| formula | symmetry | method | result |
|---|---|---|---|
| rhombohedral Y<sub>3</sub>Ta<sub>3</sub>Tl<sub>2</sub>V<sub>2</sub>O<sub>18</sub> | R-3, no. 148 | ML-HSE06 | hole effective mass 1.76 m_e |
| rhombohedral Ba<sub>8</sub>P<sub>3</sub>NCl<sub>4</sub> | R-3m, no. 166 | ML-r2SCAN+rVV10 | hole effective mass 5.9 m_e |
| cubic Cs<sub>2</sub>LiTlBr<sub>6</sub> | Fm-3m, no. 225 | ML-r2SCAN+rVV10 | hole effective mass 1.54 m_e |
| Rb2ZnF4 | I4/mmm | ML-r2SCAN | hole effective mass 2.52 m_e |
| CsTmS4 | P4/nbm | ML-r2SCAN+rVV10 | hole effective mass 0.51 m_e |
| Ba3As2P2Ru2O16 | C2/c | ML-r2SCAN | hole effective mass 11.7 m_e |
| Tl3BiS3 | P21/m | ML-r2SCAN+rVV10 | hole effective mass 0.41 m_e |
| trigonal Li<sub>2</sub>Sr<sub>3</sub>Zn<sub>2</sub>P<sub>4</sub> | P-3m1, no. 164 | ML-r2SCAN | hole effective mass 0.41 m_e |
| LuBi3O6 | P31c | ML-r2SCAN | hole effective mass 2.34 m_e |
| SmScV2Co2F10 | C2/c | ML-r2SCAN | hole effective mass 24.9 m_e |
| monoclinic Zn<sub>3</sub>Sn<sub>4</sub>TeS<sub>3</sub>O<sub>3</sub> | C2, no. 5 | ML-r2SCAN+rVV10 | hole effective mass 0.70 m_e |
| trigonal P<sub>3</sub>H<sub>14</sub>C<sub>6</sub>S<sub>10</sub>N<sub>3</sub> | P312, no. 149 | ML-r2SCAN+rVV10 | hole effective mass 6.2 m_e |
| triclinic C<sub>21</sub>H<sub>15</sub>NO<sub>8</sub> | P1, no. 1 | ML-r2SCAN, averaged at 300 K, over all directions | average hole effective mass 11.5 m_e |
| monoclinic CuGaTeS | Pc, no. 7 | ML-r2SCAN | hole effective mass 0.61 m_e |
| monoclinic BaSr<sub>2</sub>HgI<sub>8</sub> | Cm, no. 8 | ML-r2SCAN+rVV10 | hole effective mass 1.71 m_e |
| triclinic CuHgSeO<sub>6</sub>F<sub>2</sub> | P-1, no. 2 | ML-r2SCAN | hole effective mass 13.3 m_e |
| Sr4Sc2Al2Sb2O13 | P-1 | ML-r2SCAN | hole effective mass 1.89 m_e |
| triclinic Ca<sub>2</sub>P<sub>2</sub>TeO<sub>9</sub> | P-1, no. 2 | ML-r2SCAN | hole effective mass 5.3 m_e |
| orthorhombic Ag<sub>2</sub>TlF<sub>5</sub> | Pbca, no. 61 | ML-r2SCAN | hole effective mass 9.9 m_e |
| F6HgSc2 | Fd-3m | ML-r2SCAN+rVV10 | hole effective mass 1.95 m_e |
| orthorhombic NOS<sub>4</sub>Cl<sub>4</sub> | F222, no. 22 | ML-r2SCAN+rVV10 | hole effective mass 9.0 m_e |
| hexagonal CsRbTl<sub>2</sub>F<sub>12</sub> | P6<sub>3</sub>mc, no. 186 | ML-r2SCAN | hole effective mass 21.8 m_e |
| orthorhombic Cs<sub>2</sub>HgTe<sub>2</sub> | Ibam, no. 72 | ML-r2SCAN+rVV10 | hole effective mass 1.72 m_e |
| monoclinic LiCr<sub>5</sub>Se<sub>8</sub> | C2/m, no. 12 | ML-r2SCAN | hole effective mass 1.12 m_e |
| La2AlN3 | C2/c | ML-HSE06 with spin-orbit coupling where it matters, averaged at 300 K, over all directions | HSE06 mean hole effective mass m<sub>h</sub>* 1.31 m_e |
| Ba2CaH6 | Pnma | ML-r2SCAN+rVV10 | hole effective mass 1.70 m_e |
| hexagonal Rb<sub>6</sub>MgS<sub>4</sub> | P6<sub>3</sub>mc, no. 186 | ML-r2SCAN+rVV10 | hole effective mass 5.6 m_e |
| orthorhombic Ca<sub>2</sub>MgF<sub>7</sub> | P2<sub>1</sub>2<sub>1</sub>2, no. 18 | ML-r2SCAN+U | hole effective mass 11.9 m_e |
| trigonal Cr<sub>3</sub>SCl<sub>7</sub> | P3m1, no. 156 | ML-r2SCAN+U+rVV10 | hole effective mass 7.0 m_e |
| trigonal Al<sub>2</sub>Ge<sub>8</sub>Se<sub>3</sub>O<sub>9</sub> | P3, no. 143 | ML-r2SCAN+rVV10 | hole effective mass 1.31 m_e |
| monoclinic La<sub>15</sub>Cr<sub>5</sub>In<sub>3</sub>RuS<sub>35</sub> | P2/c, no. 13 | ML-r2SCAN | hole effective mass 8.3 m_e |
| CsTaOBr4 | C2 | ML-r2SCAN+rVV10 | hole effective mass 2.37 m_e |